Throughout this document, values are a machine-learned model's estimates of what the named functional would produce, not calculations or measurements. Some random noise has been added.

Within ML-r2SCAN, the interfacial segregation energy (energy at the preferred interface site, taking the semiconductor interior as zero) for an interstitial W atom placed at the NbPt2-on-Si(110) interface (remark: an idealized interface) comes to -1.38 eV.
For a system consisting of the PtGe/Si(001) interface with the Mn_i defect (remark: an idealized interface), the ML-r2SCAN segregation energy (best interface site versus semiconductor bulk, negative values favour pile-up) is -1.12 eV.
With ML-r2SCAN, the segregation energy (final minus initial energy as the dopant leaves the semiconductor interior for the best interface site) for Na at an interstitial site at the junction of W and Si(111) (remark: an idealized interface) is about -0.92 eV.
If ML-r2SCAN is used for Be on the Ge sublattice at the Mo/Ge(001) interface (remark: an idealized interface), the resulting solute segregation energy (energy with the dopant at its preferred interface site less that with it in the semiconductor) is about -0.8 eV.
Next is a substitutional Bi atom at the boundary between Si(001) and a film of ScPd3 (remark: an idealized interface), where ML-r2SCAN puts the segregation energy (best interface site versus semiconductor bulk, negative values favour pile-up) at -1.15 eV.
Going by ML-r2SCAN, the minimum segregation energy (interface minus semiconductor interior, at the most favourable site) for Sb substituting for Si at the Rh (fcc)/SiGe(001) interface (remark: an idealized interface) should be about -1.2 eV.
The interfacial segregation energy (energy at the preferred interface site, taking the semiconductor interior as zero) that ML-r2SCAN assigns to Te on a host lattice site sitting between the amorphous Ca0.8Ge0.2O1.2 film and the SiGe(001) surface (remark: an idealized interface; a learned potential made the glass) is -0.6 eV.
Modelling a single Mn interstitial at the buried interface of TiAl-covered Si(111) (remark: an idealized interface) with ML-r2SCAN, one finds that the dopant segregation energy (positive if the dopant prefers the semiconductor interior to every interface site) is about -2.5 eV.
Modelling Bi substituting for Si at the junction of amorphous Al2Mg2O5 and Si(001) (remark: an idealized interface; a learned potential made the glass) with ML-r2SCAN, one finds that the segregation energy (energy change on moving the dopant from inside the semiconductor to its most stable interface site) is -0.8 eV.
Entry for one Mg atom in place of a host Si atom at the Si(110) face beneath a layer of TiPt3 (remark: an idealized interface): ML-r2SCAN energy of segregation (dopant at the optimal interface site minus dopant in the semiconductor) = -2.8 eV.
For a single Hf interstitial at the Si(001) face beneath a layer of V3B2 (relaxed from COD 1510850) (remark: an idealized interface), we find the ML-r2SCAN segregation energy (best interface site versus semiconductor bulk, negative values favour pile-up) to be -2.6 eV.
Estimated interface segregation energy for Cr at an interstitial site sitting between the V3Ge film and the Si(111) surface (remark: an idealized interface) (ML-r2SCAN): -3.4 eV.
The ML-r2SCAN result for the best-site segregation energy (interface minus semiconductor interior) of N on a host lattice site at the plane of contact between YRh2 (relaxed from COD 1537870) and Si(001) (remark: an idealized interface) is -1.9 eV.
Note that the ML-r2SCAN segregation energy (negative when the best interface site is more stable than a site inside the semiconductor) for an interface between Pd and Si(110) containing a single W interstitial (remark: an idealized interface) is about -2.64 eV.
